Machine-learning estimates, not calculations

Compound & Functional & Remark & Work of interfacial separation [J/m^2] \\
\hline
hexagonal MoN (11$\bar{2}$0)/anosovite-type Ta$_{3}$N$_{5}$ (110) stack & estimated r²SCAN+rVV10 & this method failed a lab check: work of separation & 2.6 \\